Estimated by a model fitted to DFT

The Li_i defect next to an extra Be atom between lattice sites in monoclinic HfO2 was studied in ML-HSE06, where its stabilization energy of the pair in Be_i(0) + Li_i(+1) → Be_i–Li_i(+1) equals 0.25 eV.